Estimates for ideal, clean interfaces

formula & functional & W_sep [J/m2] \\
\hline
LiOH(001) [P4/nmm] on top of HfO2(100) [Pca21] & ML-predicted r²SCAN+rVV10 & 1.1 \\